These calculated values have been blurred a little, so none is exact.

The table lists the approximate DFT-r2SCAN minimum energy found with respect to the nearest pair for charge 0 and defect–defect distance 3.79 Å for Cl on O's site next to Cu on Zn's site in wurtzite ZnO (P63mc) as 0.6 eV.
The table lists the approximate DFT-r2SCAN minimum energy found with respect to the nearest pair for charge -2 and defect–defect distance 4.62 Å for the (N_O–La_Zr) defect complex in hafnium zirconate (Pc, No. 7, chemically ordered alloy) as about -0.26 eV.
The table lists the approximate DFT-r2SCAN minimum energy found with respect to the nearest pair for charge +3 and defect–defect distance 4.37 Å for the (V_O–Nb_Ti) defect complex in antiferrodistortive strontium titanium trioxide (remark: sensitive to the host's soft mode; the perfect host can distort, which the reference lacks) as about -0.45 eV.
We report the approximate DFT-r2SCAN minimum energy found with respect to the nearest pair for charge 0 and defect–defect distance 4.2 Å for F on O's site next to Mg on Al's site in θ-Al2O3 (C2/m) as about 0.78 eV.
The approximate DFT-r2SCAN value of the minimum energy found with respect to the nearest pair for charge -2 and defect–defect distance 4.45 Å for the (N_O–Lu_Hf) defect complex in monoclinic hafnium(IV) oxide is about 0.01 eV.
